Machine-learning estimates, not calculations

compound, theory, remark, result
P-3m1 Ag2F(10-10) on Cmce Ga(111), ML-estimated r2SCAN+rVV10, -, work of separation per unit area 1.71 J/m^2
orthorhombic Zr₃AlN(001) on top of cubic CeO₂(111), ML-estimated r2SCAN+rVV10, this method failed a lab check: work of separation, work of separation per unit area 2.82 J/m^2
P63/mmc Er(10-10) on P-62m TaN(10-10), ML-estimated r2SCAN+rVV10, -, work of separation per unit area 4.09 J/m^2
monoclinic Cu₆Sn₅(100) on top of cubic BeTe(110), ML-estimated r2SCAN+rVV10, this method failed a lab check: work of separation, work of separation per unit area 0.59 J/m^2
Sc(0001) on Pd2Si(10−11) (Fe2P structure), ML-estimated r2SCAN+rVV10, "this method has passed no lab check, and failed one on pairs that react", interface separation energy 3.68 J/m^2
Fm-3m Cu(111) on P213 FeSi(100), ML-estimated r2SCAN+rVV10, this method failed a lab check: work of separation, work of separation per unit area 3.57 J/m^2
Pt(001) on TiSi2(111) (C54 structure), ML-estimated r2SCAN+rVV10, "this method has passed no lab check, and failed one on pairs that react", interface separation energy 4.56 J/m^2
Cmc21 Al4CO4(010) on Pnma Mg2SiO4(100), ML-estimated r2SCAN+rVV10, -, work of separation per unit area 0.84 J/m^2
cubic Co(110) on top of cubic Ca(110), ML-estimated r2SCAN+rVV10, -, work of separation per unit area 2.68 J/m^2
Co(0001) in contact with C-terminated Ti₃AlC(111) (antiperovskite type), ML-estimated r2SCAN+rVV10, "this method has passed no lab check, and failed one on pairs that react", interface separation energy 4.48 J/m^2
P4/mmm TiAl(101) on Pm-3m ZrRu(100), ML-estimated r2SCAN+rVV10, -, work of separation per unit area 4.64 J/m^2
P63/mmc Mg(0001) on I4/mmm Pr2O2Te(103), ML-estimated r2SCAN+rVV10, this method failed a lab check: work of separation, work of separation per unit area 0.79 J/m^2